Approximate values from a learned model for real and hypothetical materials

Task: estimate the ML-r²SCAN result for BeAs₂ (P2₁/c).
Answer: widest phonon gap 165 cm-1

Q: What does ML-r²SCAN give for NaRa₄Sb₃O₁₂ (Im3̄m)?
A: The widest phonon gap is 49 cm-1.

Task: estimate the ML-r²SCAN result for BaZnO₂ (Pna2₁).
Answer: widest phonon gap 48 cm-1

Q: What does ML-r²SCAN+U give for GaGeOsO₆ (C2/m)?
A: The widest phonon gap is 14 cm-1.

Task: estimate the ML-r²SCAN result for Na₄Ca₄As₃PO₁₆ (C2).
Answer: widest phonon gap 247 cm-1

Q: What does ML-r²SCAN give for KZn4AgSb4S15 (P21/c)?
A: The widest phonon gap is 28 cm-1.

Task: estimate the ML-r²SCAN result for Li₂LaTcN₄ (Pmn2₁).
Answer: widest phonon gap 148 cm-1

Q: What does ML-r²SCAN give for ZrPd₄P₂ (P4₂/mnm)?
A: The widest phonon gap is 43 cm-1.

Task: estimate the ML-r²SCAN result for ZnPdSi₂ (Cmcm).
Answer: widest phonon gap 18 cm-1

Task: estimate the ML-r²SCAN+rVV10 result for Mn₂Se₃ (P4/mbm).
Answer: widest phonon gap 4 cm-1

Q: What does ML-r²SCAN+U give for Co₂CrNi₃O₈ (R3̄)?
A: The widest phonon gap is 7 cm-1.

Q: What does ML-r²SCAN+rVV10 give for K₂MoO₂S₂ (C2/c)?
A: The widest phonon gap is 374 cm-1.

Q: What does ML-r²SCAN give for Si(SeO₄)₂ (R3)?
A: The widest phonon gap is 185 cm-1.

Q: What does ML-r²SCAN+rVV10 give for Ba₂ZrBiP₃ (Immm)?
A: The widest phonon gap is 27 cm-1.

Q: What does ML-r²SCAN+rVV10 give for PtAs2S6 (C2)?
A: The widest phonon gap is 39 cm-1.

Q: What does ML-r²SCAN+U give for BeFe₂F₆ (P4₂/mnm)?
A: The widest phonon gap is 98 cm-1.